Properties predicted by machine learning for known or invented materials

ML-HSE06 hybrid DFT run on O in Pnnm, #58 finished: estimated Eg = 4.6 eV
ML-HSE06 hybrid DFT run on Si16H20N2O6 in P-1, #2 finished: estimated Eg = 3.7 eV
ML-HSE06 hybrid DFT run on AlSeS in C2/m, #12 finished: estimated Eg = 1.9 eV
ML-HSE06 hybrid DFT run on CuMgNiF6 in C2/m finished: estimated Eg = 4.4 eV
ML-GW (G0W0@r2SCAN) run on BaHfSe2S in P4/mmm, #123 finished: estimated Eg = 1.4 eV
ML-HSE06 hybrid DFT run on Rb3TlBr6 in P21/c finished: estimated Eg = 2.9 eV
ML-HSE06 hybrid DFT run on C24H26Ca2N4O10 in P-1, #2 finished: estimated Eg = 4.2 eV
ML-HSE06 hybrid DFT run on Sr3HfAl2N2O5 in Imma, #74 finished: estimated Eg = 3.0 eV
ML-HSE06 hybrid DFT run on SrPd2Zn3 in P6/mmm, #191 finished: estimated Eg = 0.0 eV
ML-HSE06 hybrid DFT run on LaAlN2 in P3_121, #152 finished: estimated Eg = 3.7 eV
ML-HSE06 hybrid DFT run on Rb7AsO2F6 in P21 finished: estimated Eg = 4.7 eV
ML-HSE06 hybrid DFT run on Li2BaBi4O12 in C2/m, #12 finished: estimated Eg = 2.4 eV
ML-GW (G0W0@HSE06) run on Rb4SnGeSe6 in P2_1, #4 finished: estimated Eg = 3.7 eV
ML-HSE06 hybrid DFT run on CrPS4 in Pnma, #62 finished: estimated Eg = 2.2 eV
ML-HSE06 hybrid DFT run on YBi3Mo2O12 in C2/c finished: estimated Eg = 3.9 eV
ML-HSE06 hybrid DFT run on Sc10TiS2N10 in C2/m finished: estimated Eg = 0.9 eV
ML-HSE06 hybrid DFT run on RbBaSnTaO6 in F-43m, #216 finished: estimated Eg = 5.3 eV
ML-HSE06 hybrid DFT run on Ba6Hf3As2S9O7 in Cm finished: estimated Eg = 2.6 eV
an ML model of an optimally tuned hybrid with spin-orbit coupling run on K2HgO2 in I4/mmm finished: estimated Eg = 4.8 eV
ML-HSE06 hybrid DFT run on C10H10Cu3N4O12 in P21/c finished: estimated Eg = 3.7 eV
ML-HSE06 hybrid DFT run on YLuS3 in P-1, #2 finished: estimated Eg = 2.7 eV
ML-GW (G0W0@r2SCAN) run on PaOI3 in C2/m, #12 finished: estimated Eg = 3.0 eV
ML-HSE06 hybrid DFT run on RbNi2S3 in R-3m finished: estimated Eg = 1.7 eV
ML-HSEsol run on Mg4Zn11SnTe16 in I-42m finished: estimated Eg = 1.0 eV